| compound | symmetry | case | method | remark | result |
|---|---|---|---|---|---|
| strontium metaantimonate(110) surface | P4$_{2}$/mnm, tetragonal | from the bulk band edges | ML-HSE06 | - | E$_{vac}$ − E$_{VBM}$ 8.25 eV |
| ZrSc$_{4}$C$_{4}$(001) surface | C2/m, monoclinic | - | ML-r2SCAN | - | surface energy γ 1.30 J m⁻² |
| LaGaO$_{3}$(100)/cubic CdSe(110) junction | - | - | ML-r²SCAN+rVV10 | this method failed a lab check | ideal work of separation 0.78 J m⁻² |
| CuAsSe | Pnma, orthorhombic | - | ML-r²SCAN+rVV10 | - | K$_{0}$ 72 GPa |
| Ca2Pd4BiGe3 | P-1 | - | ML-r²SCAN+rVV10 | - | estimated E$_{g}$ 0.00 eV |
| Ti$_{2}$MgMnO$_{6}$ | P1, triclinic | - | ML-r²SCAN+U | without LO-TO splitting | highest Γ-point phonon frequency 705 1/cm |
| TiGa$_{2}$CaO$_{6}$ | I-42d, tetragonal | - | ML-r²SCAN+U | - | formation energy from the elements -2.74 eV per atom |
| Cd5TeS4 | R3m | Te on S's site, in the growth that favours it most | ML-r²SCAN+rVV10 with HSE06 band edges | further charges may be stable | formation energy with the Fermi level at midgap -0.01 eV |
| Ga$_{3}$Cu$_{3}$Te$_{4}$Se$_{2}$ | C2, monoclinic | Mg$_\text{Cu}$ | ML-r²SCAN+rVV10 with HSE06 band edges | further charges may be stable | (+1/0) charge transition level above the VBM 1.29 eV |
| P-3m1 TiSe2(0001) on P63/mmc BaAgSb(0001), fit 2 | - | - | ML-r²SCAN+rVV10 | this method failed a lab check | ideal work of separation 0.90 J m⁻² |
| HgMgHfSe$_{2}$S$_{2}$ | I-4m2, tetragonal | Va$_\text{Se}$ | ML-HSE06 | further charges may be stable | (+1/0) charge transition level above the VBM 0.93 eV |
| two-layer HfF$_{4}$ slab | - | - | ML-r²SCAN+rVV10 | this method failed a lab check | W$_{sep}$ 0.476 J m⁻² |
| yttrium trifluoride | P6$_{3}$/m, hexagonal | Mg$_\text{Y}$ | ML-HSE06 | further charges may be stable | (0/−1) charge transition level above the VBM 1.78 eV |
| Cu(001) on NaF(110) (rock salt structure) | - | - | ML-r²SCAN+rVV10 with HSE06 band edges | - | electron barrier height 3.41 eV |
| Cd4Se3S | Pmn21 | interstitial Zn | an ML model of the study of a defect (r²SCAN, against HSE06's band edges, with one trapped carrier's self-interaction removed) | further charges may be stable | ΔE$_{f}$ of the defect at midgap under optimal growth conditions for its formation 0.65 eV |
| Mg$_{3}$CoNbSc(10-11) surface | R-3m, rhombohedral | - | ML-r2SCAN | - | surface energy γ 1.20 J m⁻² |